Estimated by a model fitted to DFT

{"compound": "monoclinic HfO2", "system": "Li on Hf's site next to Nb on Hf's site", "method": "ML-predicted HSE06", "fixed-charge binding energy for Li_Hf(-3) + Nb_Hf(-1) → Li_Hf–Nb_Hf(-4) [eV]": -0.55}